| Crystal | Symmetry | Case | Method | Remark | Result |
|---|---|---|---|---|---|
| cubic iron rhodium (110) deposited on δ-ZnCl₂ (010) | - | - | ML-r2SCAN+rVV10 | this method failed a lab check | interfacial work of separation 1.13 J/m2 |
| C7H4O2SZn | C2/c | - | ML-HSE06 | - | ε_∞ 3.13 |
| monoclinic GaCs₃Se₃ | #12 | - | ML-r2SCAN+rVV10 | - | Tr(κ_L)/3 of the isotopically pure material at 300 K (BTE, r2SCAN functional) 0.36 W/m-K |
| Fm-3m TiN(100) on P41212 SO2(110) | - | - | ML-r2SCAN+rVV10 | this method failed a lab check | interfacial work of separation 1.24 J/m2 |
| rhombohedral RuZr₂Sb₂ | #160 | - | ML-r2SCAN | - | predicted E_gap 0.06 eV |
| tetragonal GaF₂ | #136 | (110) surface plane | ML-r2SCAN | - | ionization energy 6.58 eV |
| Ta2C | P-31m | (11-21) surface | ML-r2SCAN | - | NH₃ adsorption energy (r2SCAN) -1.63 eV |
| Ca2CrO3Cl | P4/nmm | - | ML-r2SCAN+U | without LO-TO splitting | highest Γ-point phonon frequency 712 cm⁻¹ |
| film of titanium monoantimonide on 6H-SiC (0001) | - | - | ML-r2SCAN with HSE06 band edges | this method failed a lab check | electron Schottky barrier 0.69 eV |
| R-3c NdAlO3(01-12) on P42/mnm SnO2(100), fit 2 | - | - | ML-r2SCAN+rVV10 with HSE06 band edges | 4f levels left out | valence band offset (NdAlO₃ relative to SnO₂) 1.00 eV |
| Hf4Cd3SiNi7Pt3 | P-3m1 | (0001) surface | ML-r2SCAN | - | γ_surf 0.97 J/m2 |
| orthorhombic ZnTbCsSe₃ | #63 | point defect Li(Zn) | ML-HSE06 | further charges may be stable; 4f levels left out | E(+/0) - E_VBM 0.18 eV |
| orthorhombic MoB₄ | #58 | (101) surface plane | ML-RPBE | - | RPBE ΔE_ads(*N) -0.50 eV |
| tetragonal In₂ZnGeP₄ | #121 | neutral point defect V(Zn), Zn-rich | ML-r2SCAN | - | formation energy E_f 3.36 eV |
| tetragonal Ir₃Si (110) deposited on cubic indium phosphide (110) | - | - | ML-r2SCAN+rVV10 | this method failed a lab check | interfacial work of separation 3.33 J/m2 |
| Pb2HfO6 | P42/mnm | - | ML-HSE06 | without LO-TO splitting | highest Γ-point phonon frequency 725 cm⁻¹ |
| monoclinic CuTh₂O₅ | #6 | - | ML-r2SCAN | - | B_0 150 GPa |
| amorphous Fe39Co28B33 | - | - | ML-r2SCAN | a learned potential made the glass | energy of formation from the elements -0.04 eV per atom |
| Ge2Se3 | Cmc21 | - | ML-HSE06 | - | formation enthalpy -0.21 eV per atom |
| In0.125Al0.5625Ga0.3125P/Al0.3125Ga0.6875As on In0.05Ga0.95As(001) | - | - | ML-HSE06 + SOC | this method failed a lab check | conduction band offset (Al₀.₃₁₂₅Ga₀.₆₈₇₅As relative to In₀.₁₂₅Al₀.₅₆₂₅Ga₀.₃₁₂₅P) 0.30 eV |
| trigonal VAl₃₅N₃₆ | #156 | - | ML-r2SCAN | - | Tr(κ_L)/3 of the isotopically pure material at 300 K (BTE, r2SCAN functional) 108 W/m-K |
| amorphous 51TeO₂-25WO₃-24HfO₂ (mol%) | - | - | ML-r2SCAN+rVV10 | a learned potential made the glass | energy of formation from the elements -2.04 eV per atom |
| CuAu(101) on GeO2(101) (rutile structure) | - | - | ML-r2SCAN+rVV10 with HSE06 band edges | - | electron Schottky barrier 0.65 eV |
| orthorhombic NaB₁₂CP | #46 | - | ML-HSE06 | - | ε_∞ 6.70 |
| vanadium (110)/indium oxide (011̄2) (corundum structure) | - | - | ML-r2SCAN+rVV10 | this method failed a lab check | interfacial work of separation 3.98 J/m2 |
| Mn6Cd2Ge3Ru3Pt2 | P1 | Mn and Ru on each other's sites, charge: 0 | ML-r2SCAN | - | formation energy of a close antisite pair -0.05 eV |
| IrMg/a-ZrO₂ stack, with 2 O/nm² at the interface | - | - | ML-r2SCAN | a learned potential made the glass; this method failed a lab check | Φ_m,eff 3.81 eV |
| triclinic Mo₈Cu₁₆O₃₁S | #1 | - | ML-r2SCAN | - | electron effective mass m* 6.7 m0 |
| β-Ga₁.₂₅Al₀.₇₅O₃/β-Al₀.₂₅In₀.₂₅Ga₁.₅O₃ interface, (010) orientation, at the in-plane lattice constant of β-AlGaO₃ | - | - | an ML model of a dielectric-dependent hybrid + SOC | this method failed a lab check | conduction band offset (β-Al₀.₂₅In₀.₂₅Ga₁.₅O₃ relative to β-Al₀.₇₅Ga₁.₂₅O₃) -0.89 eV |
| cubic InSc₄Ca | #216 | - | ML-r2SCAN | - | predicted E_gap 0.00 eV |
| monoclinic Y₂S₂O₇ | #12 | - | ML-r2SCAN+U | - | B_0 92 GPa |
| triclinic Zr₂CsI₅ | #2 | - | ML-r2SCAN | - | B_0 13.2 GPa |